Estimates for ideal, clean interfaces

Calculations on the TmIn₃(100)/LaCd(100) interface with ML-r2SCAN+rVV10 yield an interfacial work of separation of 2.11 J m-2. With ML-r2SCAN+rVV10, we obtain for a CoAl(110)/Li₃PO₄(010) stack (remark: this method failed a lab check: a work of adhesion's change between two substrates) an interfacial work of separation of 0.52 J m-2. Calculations on the TaSe₃(001)/NiS(112̄0) interface with ML-r2SCAN+rVV10 yield an interfacial work of separation of 0.46 J m-2. With ML-r2SCAN+rVV10, we obtain for the ScAlN₂(010) [wurtzite (10-10)]/SiO₂(100) [P4₁2₁2] interface an interfacial work of separation of 3.47 J m-2. With ML-r2SCAN+rVV10, we obtain for the NbTe₄(100)/Mo₃Si(110) interface an interfacial work of separation of 2.64 J m-2. Calculations on the Ca₂Si(001)/BaO₂(001) interface with ML-r2SCAN+rVV10 yield an interfacial work of separation of 0.97 J m-2. With ML-r2SCAN+rVV10, we obtain for the Tb(101̄1)/V(100) interface an interfacial work of separation of 2.9 J m-2. With ML-r2SCAN+rVV10, we obtain for the Ti₉Se₂(010)/YPd₃(110) interface an interfacial work of separation of 2.99 J m-2.